Machine-learning estimates, not calculations

{"formula": "indium(101) (I4/mmm) grown on cadmium metaarsenate (10-10) (P-31m)", "xc": "estimated r²SCAN+rVV10", "remark": "this method failed a lab check: work of separation", "work of separation [J m-2]": 1.75}
{"formula": "platinum(110) (Fm-3m) grown on barium hexafluorosilicate (11-20) (R-3m)", "xc": "estimated r²SCAN+rVV10", "remark": "this method failed a lab check: work of separation", "work of separation [J m-2]": 0.42}
{"formula": "ScPt3(111) (Pm-3m) grown on strontium zinc oxide (001) (Pnma)", "xc": "estimated r²SCAN+rVV10", "remark": "this method failed a lab check: work of separation", "work of separation [J m-2]": 1.96}
{"formula": "Nb4N5(100) (I4/m) grown on Nb3Se4(11-20) (P6_3/m)", "xc": "estimated r²SCAN+rVV10", "work of separation [J m-2]": 1.2}
{"formula": "R-3m Pt3Te4(0001) on P-3m1 MgBe2N2(0001)", "xc": "estimated r²SCAN+rVV10", "remark": "this method failed a lab check: work of separation", "work of separation [J m-2]": 0.39}
{"formula": "Pnma Cs2S(100) on Fm-3m Na2Se(110)", "xc": "estimated r²SCAN+rVV10", "work of separation [J m-2]": 0.33}
{"formula": "aluminum(100) (Fm-3m) grown on lanthanum fluoride selenide (10-12) (P6_3/mmc)", "xc": "estimated r²SCAN+rVV10", "remark": "this method failed a lab check: work of separation", "work of separation [J m-2]": 0.84}
{"formula": "ScRh3(110) (Pm-3m) grown on RbYS2(11-20) (R-3m)", "xc": "estimated r²SCAN+rVV10", "remark": "this method failed a lab check: work of separation", "work of separation [J m-2]": 1.46}